RaCoP2O7 (P-1) / ML-HSE06 hybrid DFT / ion-clamped dielectric constant: 2.8